Estimated by a model fitted to DFT

Compound, Symmetry, System, Theory, Remark, Result
zinc-blende GeSi, "F-43m, cubic", "potassium-vacancy pair (Kᵢ–V_Si), alloy in an ordered configuration", ML-hybrid DFT (HSE06), shallow levels aren't counted, trap level Et − Ev (0/+) 0.05 eV
2H-S₂W, "P6₃/mmc, hexagonal", calcium-calcium pair (Ca_W–Ca_W), ML-estimated hybrid DFT (HSE06), shallow levels aren't counted, trap level Et − Ev (-/0) 0.65 eV
monoclinic HfO₄Zr, "Pc, monoclinic", "vacancy-zirconium pair (V_O–Zr_Hf), alloy in an ordered configuration", surrogate hybrid DFT (HSE06), shallow levels aren't counted, trap level Et − Ev (4-/3-) 5.56 eV
argutite (GeO₂), -, chromium-hafnium pair (Crᵢ–Hf_Ge), surrogate hybrid DFT (HSE06), shallow levels aren't counted, trap level Et − Ev (0/+) 3.28 eV
zinc-blende InP, F-43m, Sn on In's site next to interstitial Fe, estimated hybrid DFT (HSE06), shallow levels aren't counted, trap level Et − Ev (+/2+) 0.58 eV
α-Al2O3, R-3c, interstitial F next to interstitial Mn, ML-predicted hybrid DFT (HSE06), shallow levels aren't counted, trap level Et − Ev (+/2+) 2.03 eV
bixbyite In₂O₃, -, vacancy-niobium pair (V_In–Nb_In), ML-predicted hybrid DFT (HSE06), shallow levels aren't counted, trap level Et − Ev (2+/3+) 0.14 eV
monoclinic HfO2, P21/c, Nb on Hf's site next to Nb on Hf's site, surrogate hybrid DFT (HSE06), shallow levels aren't counted, trap level Et − Ev (+/2+) 3.51 eV
4H-CSi, "P6₃mc, hexagonal", lutetium-fluorine pair (Lu_C–F_C), ML-hybrid DFT (HSE06), shallow levels aren't counted, trap level Et − Ev (2-/-) 3.13 eV
quartz (O₂Si), "P3₂21, trigonal", oxygen-magnesium pair (Oᵢ–Mg_Si), ML-predicted hybrid DFT (HSE06), shallow levels aren't counted, trap level Et − Ev (0/+) 1.37 eV
cubic Sc2O3, Ia-3, Sc on O's site next to Ta on Sc's site, surrogate hybrid DFT (HSE06), shallow levels aren't counted, trap level Et − Ev (0/+) 4.64 eV
c-Si, -, nitrogen-vacancy pair (Nᵢ–V_Si), ML-hybrid DFT (HSE06), shallow levels aren't counted, trap level Et − Ev (0/+) 0.29 eV
w-AlN, -, nickel-carbon pair (Niᵢ–C_Al), ML-hybrid DFT (HSE06), shallow levels aren't counted, trap level Et − Ev (3-/2-) 4.88 eV
monoclinic O₂Zr, -, carbon-beryllium pair (C_O–Be_Zr), ML-predicted hybrid DFT (HSE06), shallow levels aren't counted, trap level Et − Ev (2+/4+) 2.54 eV
diamond-cubic Ge, -, oxygen-chromium pair (Oᵢ–Crᵢ), estimated hybrid DFT (HSE06), shallow levels aren't counted, trap level Et − Ev (+/2+) 0.15 eV
CuAu-I ordered As₂GaIn, -, "zinc-rhenium pair (Zn_Ga–Re_Ga), alloy in an ordered configuration", surrogate hybrid DFT (HSE06), shallow levels aren't counted, trap level Et − Ev (0/+) 0.4 eV
monoclinic GaInO₄Zn, "P2/m, monoclinic", "magnesium-cadmium pair (Mg_Ga–Cd_Ga), alloy in an ordered configuration", surrogate hybrid DFT (HSE06), shallow levels aren't counted, trap level Et − Ev (-/0) 0.56 eV
cubic CdTe, -, phosphorus-carbon pair (P_Cd–C_Te), ML-predicted hybrid DFT (HSE06), shallow levels aren't counted, trap level Et − Ev (-/+) 0.37 eV
zinc-blende AsGa, -, copper-yttrium pair (Cuᵢ–Y_Ga), ML-estimated hybrid DFT (HSE06), shallow levels aren't counted, trap level Et − Ev (-/+) 1.33 eV
cubic AsB, -, tungsten-arsenic pair (W_B–As_B), surrogate hybrid DFT (HSE06), shallow levels aren't counted, trap level Et − Ev (0/+) 1.31 eV
rhombohedral perovskite AlLaO₃, -, zirconium-germanium pair (Zr_Al–Ge_La), estimated hybrid DFT (HSE06), shallow levels aren't counted, trap level Et − Ev (2-/0) 4.75 eV
alpha-BeO, -, nitrogen-lithium pair (N_O–Li_Be), surrogate hybrid DFT (HSE06), shallow levels aren't counted, trap level Et − Ev (+/2+) 1.32 eV
sinoite (N₂OSi₂), -, sulfur-cadmium pair (S_O–Cd_Si), ML-estimated hybrid DFT (HSE06), shallow levels aren't counted, trap level Et − Ev (-/0) 2.11 eV
tetragonal O₄SiZr, "I4₁/amd, tetragonal", nitrogen-nitrogen pair (N_O–N_O), ML-predicted hybrid DFT (HSE06), shallow levels aren't counted, trap level Et − Ev (2+/3+) 1.75 eV
β-Ga₂O₃, "C2/m, monoclinic", zinc-nickel pair (Zn_Ga–Ni_Ga), surrogate hybrid DFT (HSE06), shallow levels aren't counted, trap level Et − Ev (0/+) 0.85 eV
BN, F-43m, Hf on B's site next to Si on B's site, ML-estimated hybrid DFT (HSE06), shallow levels aren't counted, trap level Et − Ev (0/+) 4.3 eV
fluorite CaF₂, -, cobalt-phosphorus pair (Coᵢ–P_Ca), ML-predicted hybrid DFT (HSE06), shallow levels aren't counted, trap level Et − Ev (2-/-) 7.42 eV
wurtzite GaN, -, iron-germanium pair (Feᵢ–Ge_Ga), ML-hybrid DFT (HSE06), shallow levels aren't counted, trap level Et − Ev (2+/3+) 0.34 eV
tetragonal SrTiO3, I4/mcm, P on O's site next to Zr on Sr's site, surrogate hybrid DFT (HSE06), shallow levels aren't counted, trap level Et − Ev (3+/5+) 1.88 eV
rutile O₂Ti, -, vacancy-copper pair (V_O–Cu_Ti), ML-estimated hybrid DFT (HSE06), shallow levels aren't counted, trap level Et − Ev (+/2+) 0.44 eV
wurtzite OZn, "P6₃mc, hexagonal", fluorine-cadmium pair (Fᵢ–Cd_Zn), ML-predicted hybrid DFT (HSE06), shallow levels aren't counted, trap level Et − Ev (-/0) 0.78 eV
2H-Se₂W, -, gallium-boron pair (Ga_W–B_W), ML-hybrid DFT (HSE06), shallow levels aren't counted, trap level Et − Ev (4-/3-) 1.4 eV